amorphous Si0.63B0.25La0.12OxNy (N/(N+O) = 0.42) by ML-r2SCAN+rVV10 (remark: a learned potential made the glass) -> modulus of elasticity 105 GPa
Pnnm CuSe2(101) on Fm-3m Au(110) by ML-r2SCAN+rVV10 (remark: this method failed a lab check) -> work of separation 1.33 J m-2
Cd5Te4S (I-4), neutral S vacancy, S-rich by ML-r2SCAN+rVV10 -> E_f 2.90 eV
CuMn2V3(PO4)6 (P1) by ML-r2SCAN+U -> hole mass 19.7 m_e
C16H6CoN10 (P2_1/c) by ML-r2SCAN+rVV10 -> hole mass 10.9 m_e
TcTaTe4 (P2/m) by ML-r2SCAN+rVV10 -> shear modulus 22.1 GPa
MoB2O6 (C2), (20-1) surface by ML-r2SCAN -> VBM depth below vacuum 8.51 eV
hexagonal Cd(0001)/cubic BAs(110) interface by ML-r2SCAN+rVV10 with HSE06 band edges (remark: this method failed a lab check) -> n-type Schottky barrier height 1.44 eV
amorphous B45Ta55 (mass density 2.567 g cm⁻³) by ML-r2SCAN+rVV10 (remark: a learned potential made the glass) -> modulus of elasticity 332 GPa
CsLiSO3·2H2O (Cm), oxygen interstitial (O(i)), growth conditions giving the lowest defect formation energy by ML-r2SCAN with HSE06 band edges (remark: further charges may be stable) -> ΔH_f (E_F = E_VBM + E_g/2) 1.54 eV
C13H16N6O (001) surface (P-1) by ML-r2SCAN -> VBM depth below vacuum 5.39 eV
GaAs/Al0.625Ga0.375As0.5Sb0.5 grown on In0.25Al0.75As(001) by ML-HSE06 + spin-orbit coupling (remark: this method failed a lab check) -> valence band discontinuity ΔE_v (positive if higher in GaAs) -0.16 eV
La5Y3Te8 (R-3m) by ML-HSE06 -> predicted bandgap 0.00 eV
amorphous Al0.49Sr0.4P0.11O1.41 by ML-r2SCAN+rVV10 (remark: a learned potential made the glass) -> formation energy per atom -3.22 eV atom⁻¹
Mg2Al2Te5 (P-3m1) by ML-r2SCAN+rVV10 -> hole mass 1.25 m_e
GaN(0001) covered by ErAu2 by ML-r2SCAN -> interface energy 1.17 J m-2